Approximate values from a learned model for real and hypothetical materials (not calculations)

With ML-DFT (r2SCAN), we obtain for K₂Ga₂AgBiO₉ (Pm, #6) (remark: without LO-TO splitting) a highest optical phonon frequency at Γ of 789 cm-1.

With ML-r2SCAN+rVV10, we obtain for CaCd₂ZnS₄ (Pc, #7) (remark: without LO-TO splitting) a highest optical phonon frequency at Γ of 331 cm-1.

With ML-r2SCAN+rVV10, we obtain for Sr₆As₃O (Cmc2₁, #36) (remark: without LO-TO splitting) a highest optical phonon frequency at Γ of 332 cm-1.

Calculations on SrZnS₂ (C2/c, #15) with ML-DFT (r2SCAN) (remark: without LO-TO splitting) yield a highest optical phonon frequency at Γ of 347 cm-1.

Calculations on Ga₁₆AsN₁₅ (Im-3m, #229) with ML-DFT (r2SCAN) (remark: without LO-TO splitting) yield a highest optical phonon frequency at Γ of 567 cm-1.

With ML-DFT (r2SCAN), we obtain for LaSc₃As₄S₁₆ (P-1, #2) (remark: without LO-TO splitting) a highest optical phonon frequency at Γ of 460 cm-1.

With ML-DFT (r2SCAN), we obtain for BaSrGaF₇ (P2/c, #13) (remark: without LO-TO splitting) a highest optical phonon frequency at Γ of 556 cm-1.

Calculations on Gd₁₂LuSc₃O₂₄ (Cmcm, #63) with ML-DFT (r2SCAN) (remark: without LO-TO splitting) yield a highest optical phonon frequency at Γ of 650 cm-1.

With ML-r2SCAN+U, we obtain for MgMoF₆ (C2/m, #12) (remark: without LO-TO splitting) a highest optical phonon frequency at Γ of 657 cm-1.

Calculations on BaBiAgS₃ (C2/m, #12) with ML-r2SCAN+rVV10 (remark: without LO-TO splitting) yield a highest optical phonon frequency at Γ of 280 cm-1.

With ML-r2SCAN+U, we obtain for CaFeF5 (P21/c) (remark: without LO-TO splitting) a highest optical phonon frequency at Γ of 602 cm-1.

With ML-r2SCANh, we obtain for LiScGeO₄ (P4₁22, #91) (remark: without LO-TO splitting) a highest optical phonon frequency at Γ of 763 cm-1.